# ML estimates for known or invented materials (not simulated directly)

ML-r2SCANh run on Tl3GaO6 (space group R-3) finished: formation energy = -1.07 eV per atom
ML-HSE06 run on Li2PdO2 (space group Immm) finished: formation energy = -1.45 eV per atom
ML-r²SCAN run on BaHfVFeCO3 (space group Pm, #6) finished: bulk modulus B_0 = 130 GPa
ML-r2SCAN+rVV10 with HSE06 band edges run on orthorhombic La4O4Se3(010) grown on tetragonal BaHfN2(001) finished: E_v(La4O4Se3) - E_v(BaHfN2) = -1.02 eV